Surrogate-model predictions for possibly hypothetical materials (not calculations).

ML-RPBE run on Co2SiO4 (Pnma), (102) surface finished: E_ads of CO (RPBE) = -0.57 eV
ML-r2SCAN with HSE06 band edges run on ZnSe(001) contacted by La4Rh3 (remark: this method failed a lab check) finished: electron Schottky barrier = 0.29 eV
ML-r²SCAN run on Ag3BiO4 (P-43n) finished: shear modulus of elasticity = 13.0 GPa
ML-r2SCAN with hybrid band edges run on a-Si0.5Y0.5O1.5N0.17 in contact with SiGe3 (remark: a learned potential made the glass; this method failed a lab check) finished: conduction-edge offset (barrier for electrons) = 2.82 eV
ML-HSE06 + SOC run on Ga0.1875In0.8125As/Zn0.1875Cd0.25Mg0.5625S0.4375Se0.1875Te0.375 heterojunction (substrate: InP(001)) (remark: this method failed a lab check) finished: VBO (In0.8125Ga0.1875As relative to Zn0.1875Cd0.25Mg0.5625S0.4375Se0.1875Te0.375) = 0.82 eV
ML-r2SCAN with HSE06 band edges run on NbCr2 on AlGaN2(10-10) (remark: this method failed a lab check) finished: electron Schottky barrier = 1.57 eV
ML-r²SCAN run on Rh in the Ta matrix (T = 750 K) finished: free energy of solute segregation to grain boundaries = -0.59 eV
ML-r²SCAN run on crystalline Zr3TaC4–a-Al2O3 interface, with 7 O/nm² at the interface (remark: a learned potential made the glass) finished: W_sep (unrelaxed) = 1.63 J m-2
ML-r²SCAN run on TiMnRhPt (F-43m) finished: E_f = -0.76 eV/atom
ML-r²SCAN run on cubic La7Al28FeCu10 (F-43m, No. 216) finished: E_f = -0.36 eV/atom
ML-r2SCAN with HSE06 band edges run on tetragonal KHF2 (I4/mcm, No. 140), interstitial Li, at the defect's most favorable μ limit (remark: further charges may be stable) finished: formation energy with the Fermi level at midgap = 0.85 eV
ML-r2SCAN with HSE06 band edges run on AlF3 (P4/nmm), Cu on Al's site, in the growth that favours it most (remark: further charges may be stable) finished: formation energy with the Fermi level at midgap = 0.08 eV
ML-r²SCAN run on monoclinic Cs2CdV2O6Cl2 (Cm, No. 8) finished: hole effective mass m_h* = 4.5 m0
ML-r²SCAN run on Ti3Zn3Si4Mo3Pd4 (P21/m) finished: E_f = -0.52 eV/atom
ML-r²SCAN run on monoclinic CaAu2(SeO4)4 (C2/m, No. 12) finished: static k value = 6.40
an ML model of a dielectric-dependent hybrid + SOC run on LaScO3/YInO3 heterojunction (substrate: AgNbO3(001)) (remark: this method failed a lab check) finished: VBO (LaScO3 relative to YInO3) = -0.12 eV
ML-r2SCAN+rVV10 with HSE06 band edges run on YCuO2(11-22) (P63/mmc) covered by PbS(100) (Fm-3m) finished: VBO (PbS relative to YCuO2) = 1.06 eV
ML-r²SCAN run on Mg2GaTaO6 (P63mc) finished: hole effective mass m_h* = 3.22 m0
ML-PBEsol run on cubic Hf2SiZn (Fm-3m, No. 225) finished: bulk modulus K = 134 GPa
ML-r2SCAN+rVV10 with HSE06 band edges run on Al(100) (Fm-3m) on a CsPbCl3(100) (Pm-3m) substrate (remark: this method failed a lab check) finished: electron Schottky barrier = 0.66 eV
ML-HSE06 run on orthorhombic Nb2Mo2O11 (Ama2, No. 40), (010) surface plane, from the bulk band edges finished: VBM depth below vacuum = 8.93 eV
ML-r²SCAN run on orthorhombic Y3Mn2InGa2W (Ima2, No. 46) finished: shear modulus of elasticity = 48.5 GPa
ML-r²SCAN run on Hf3Al2O (P4132) finished: shear modulus of elasticity = 100 GPa
ML-r²SCAN run on ZnS(110) contacted by Sb finished: specific interfacial energy = 0.73 J m-2